Task: estimate the ML-r²SCAN result for KCa2Nb3O10 [P21/m].
Answer: electronic permittivity by r2SCAN 4.17

Q: What does ML-r²SCAN give for TlFe₇P₈S₃₂ [#82]?
A: The electronic permittivity by r2SCAN is 6.25.

Q: What does ML-HSE give for CsZr₂(AsO₄)₃ [#167]?
A: The electronic permittivity is 2.90.

Task: estimate the ML-r²SCAN result for BaMgAsF [#129].
Answer: electronic permittivity by r2SCAN 5.51

Q: What does ML-r²SCAN and r²SCAN+rVV10 give for Fr₂NbAtBr₅ [#107]?
A: The electronic permittivity is 4.03.

Q: What does ML-r²SCAN+U and HSE06 give for iron tellurate (Fe₂TeO₆) [#136]?
A: The electronic permittivity is 4.97.

Task: estimate the ML-r²SCAN+U and HSE06 result for Na₄CoAuO₅ [#63].
Answer: electronic permittivity 3.46

Q: What does ML-HSE give for Mn2Ni3AsSe4O19 [P1]?
A: The electronic permittivity is 3.36.